ML estimates for real and hypothetical materials

ML-r²SCAN+rVV10 run on C4H14I6N2Pb (#14) finished: hole mass = 0.51 m_e